Surrogate-model predictions

Crystal & Functional & Remark & Ideal work of separation (W$_{sep}$) [J/m²] \\
\hline
orthorhombic Sb$_2$Se$_3$(100) covered by cubic InP(100) & ML-r²SCAN+rVV10 & - & 0.43 \\
hexagonal AlN(11$\bar{2}$0) covered by tetragonal ZrO$_2$(100) & ML-r²SCAN+rVV10 & - & 2.12 \\
orthorhombic RbO(001) covered by pyrite-type PdAs$_2$(110) & ML-r²SCAN+rVV10 & this method failed a lab check: work of separation & 0.44 \\
bcc Nb(111) covered by cubic AuZn(100) & ML-r²SCAN+rVV10 & - & 3.71 \\